Learned estimates of DFT results (not simulated directly).

YRh5 on AlGaN2(0001) by ML-r2SCAN with HSE06 band edges (remark: this method failed a lab check) => electron barrier height 1.97 eV
Rh2Sn on Ga2AsSb(110) by ML-r2SCAN with HSE06 band edges (remark: this method failed a lab check) => electron barrier height 0.17 eV